Output of a DFT surrogate for possibly hypothetical materials:

With ML-r2SCAN, we obtain for the (001) surface of BeMg4Se5 (space group I-4m2) an ionization potential of 6.33 eV.
With ML-r2SCAN, we obtain for the (0001) surface of AuMnO3 (space group R-3) an ionization potential of 5.23 eV.